Machine-learning estimates, not calculations

Ru(0001) [P63/mmc]/WTe2(001) [Pmn21] interface / ML-estimated r²SCAN+rVV10 / ideal work of separation 1.71 J/m2
Bi2Al4O9(100) [Pbam]/CoF2(100) [P42/mnm] interface / ML-estimated r²SCAN+rVV10 / ideal work of separation 0.4 J/m2
R-3 SbI3(0001) on P63/mmc BN(0001) / ML-estimated r²SCAN+rVV10 / ideal work of separation 0.26 J/m2
NiB(010) [Cmcm]/Rb2Te(110) [Fm-3m] interface / ML-estimated r²SCAN+rVV10 (remark: this method failed a lab check: work of separation) / ideal work of separation 0.62 J/m2
YPt2(110) [Fd-3m]/GaAs(110) [F-43m] interface / ML-estimated r²SCAN+rVV10 (remark: this method failed a lab check: work of separation) / ideal work of separation 1.69 J/m2
Na(100) [Im-3m]/RuSb2(110) [Pnnm] interface / ML-estimated r²SCAN+rVV10 (remark: this method failed a lab check: work of separation) / ideal work of separation 1.18 J/m2
ZrTe5(010) [Cmcm]/TlSbTe2(0001) [R-3m] interface / ML-estimated r²SCAN+rVV10 (remark: this method failed a lab check: work of separation) / ideal work of separation 0.26 J/m2
Ni3P(101) [I-4]/V(110) [Im-3m] interface / ML-estimated r²SCAN+rVV10 / ideal work of separation 4.74 J/m2